Machine-learning estimates, not calculations

ML-r²SCAN+rVV10 predicts that P6/mmm TaB2(10-12) on P-62m Pt2Ge(10-10) has a work of separation of 3.9 J/m².

ML-r²SCAN+rVV10 gives the titanium(0001)/W-terminated ditungsten boride (001) interface (remark: this method has passed no lab check, and failed one on pairs that react) a work of separation of 5.6 J/m².